Estimated by a model fitted to DFT

## polar orthorhombic HfO2 (Pca21), migration of the Cr interstitial, charge state +1
ML-DFT (r2SCAN) results
migration barrier: 2.68 eV